- Hf9AlZn6P2 (P-3m1): ML-r2SCAN predicted fundamental gap including spin–orbit effects 0.00 eV
- Fe₉Mo₂O₁₉ (C2/c, No. 15): ML-r2SCAN+U+rVV10 shifted to the HSE06 gap direct absorption edge (α = 10 μm⁻¹) 2.64 eV
- K₂Ce(VO₄)₂ (I4₁/amd, No. 141): ML-HSE06 predicted lowest direct energy gap with spin–orbit effects 3.59 eV
- NH₄Al(GeO₃)(OH)₂ (Pnma, No. 62): ML-r2SCAN+rVV10 phonon free energy Fph(100 K) 185.0 meV/atom
- C₂Ag₂S₄ (Pbcm, No. 57): ML-r2SCAN+rVV10 ΔE(VB1–VB2) 0.002 eV
- K4Zr4OI12 (Cm): ML-r2SCAN+U+rVV10 mean sound speed 1.58 km/s
- La₄O₄ICl₃ (P4mm, No. 99): ML-r2SCAN+rVV10 shifted to the HSE06 gap Abbe's number 34.6
- non-crystalline Ta₆₉Si₂₄Ge₇: ML-r2SCAN+rVV10 (remark: a learned potential made the glass) mean coordination 12.1